# Predictions of a model fitted to DFT for real and hypothetical materials (not calculations)

- melt-quenched amorphous Si-Mg-O-N (cation ratio Si:Mg = 54:46, N/(N+O) = 0.13): ML-r²SCAN (remark: a learned potential made the glass) per-atom formation energy -2.7 eV atom⁻¹
- CuPd (110)/Zr-terminated CaZrO3 (010) interface: ML-r2SCAN+rVV10 with HSE06 band edges Schottky barrier to the conduction band 2.7 eV
- single-layer SnSe2 in contact with TaC (100): ML-r2SCAN+rVV10 unrelaxed work of adhesion 1.2 J/m2
- ordered Ca2ZnSiTe3Se1.5S0.5 [P1, triclinic]: ML-r2SCAN+rVV10 ΔEf -1.1 eV atom⁻¹